TiCo2Zn (Fm-3m) by ML-r2SCAN → energy of cohesion 4.2 eV/atom